Learned estimates of DFT results for real and hypothetical materials:

Calculations on C8H6F3BrO6S [P-1] with ML-r²SCAN+rVV10 shifted to the HSE06 gap yield a static refractive index n(0) of 1.68.

Calculations on PbGe2Br6 [C2/m] with ML-r²SCAN+U+rVV10 shifted to the HSE06 gap yield a static refractive index n(0) of 2.32.

With ML-r²SCAN+rVV10 shifted to the HSE06 gap, we obtain for ordered Cs0.25Na0.5K0.25Br [P2/m] a static refractive index n(0) of 1.66.

With ML-r²SCAN shifted to the HSE06 gap, we obtain for Ra2ErNbO6 [Fm-3m] a static refractive index n(0) of 2.08.

With ML-r²SCAN shifted to the HSE06 gap, we obtain for SrIrO4 [Pnma] a static refractive index n(0) of 3.05.

Calculations on Fe3B7O13I [P-1] with ML-r²SCAN+U shifted to the HSE06 gap yield a static refractive index n(0) of 1.79.

Calculations on Po6O13 [P21/m] with ML-r²SCAN shifted to the HSE06 gap yield a static refractive index n(0) of 2.37.

With ML-r²SCAN+U shifted to the HSE06 gap, we obtain for NH4Fe(HPO4)2 [P-1] a static refractive index n(0) of 1.66.

Calculations on Si6H7NO3Cr [Pca21] with ML-r²SCAN+rVV10 shifted to the HSE06 gap yield a static refractive index n(0) of 1.86.

Calculations on MgVSe2 [P-3m1] with ML-r²SCAN+rVV10 shifted to the HSE06 gap yield a static refractive index n(0) of 2.60.

With ML-r²SCAN+rVV10 shifted to the HSE06 gap, we obtain for ordered FrLi0.5K0.5I2 [P2/m] a static refractive index n(0) of 1.78.

With ML-r²SCAN+U shifted to the HSE06 gap, we obtain for FeS3O9 [Cc] a static refractive index n(0) of 1.64.

Calculations on KMgMnNiP4O14 [P21/c] with ML-r²SCAN shifted to the HSE06 gap yield a static refractive index n(0) of 1.66.

Calculations on Cs3KCd2Sn2 [C2/m] with ML-r²SCAN shifted to the HSE06 gap with spin–orbit coupling yield a static refractive index n(0) of 3.21.

With ML-r²SCAN shifted to the HSE06 gap, we obtain for Rb2PtO3 [C2/m] a static refractive index n(0) of 2.07.

With ML-r²SCAN shifted to the HSE06 gap, we obtain for TlVAg4Mo2O12 [C2/m] a static refractive index n(0) of 2.26.

Calculations on CsTlCd2HgSe2O11 [P21/m] with ML-r²SCAN shifted to the HSE06 gap yield a static refractive index n(0) of 1.85.

Calculations on Rb3MgMn6Tl3Br20 [P-1] with ML-r²SCAN+U+rVV10 shifted to the HSE06 gap yield a static refractive index n(0) of 1.93.

With ML-r²SCAN+U shifted to the HSE06 gap, we obtain for MnHfSnO6 [P42nm] a static refractive index n(0) of 2.23.

With ML-r²SCAN shifted to the HSE06 gap, we obtain for Bi(HSO4)3 [C2/c] a static refractive index n(0) of 1.68.

With ML-r²SCAN shifted to the HSE06 gap, we obtain for InAlF6 [P-31c] a static refractive index n(0) of 1.427.

Calculations on SbSeI [Pnma] with ML-r²SCAN+rVV10 shifted to the HSE06 gap yield a static refractive index n(0) of 3.23.

With ML-r²SCAN shifted to the HSE06 gap, we obtain for Ba3Al3N5 [P-1] a static refractive index n(0) of 2.31.

Calculations on Cs2BiWO4(NbO4) [Ibca] with ML-r²SCAN shifted to the HSE06 gap with spin–orbit coupling yield a static refractive index n(0) of 2.01.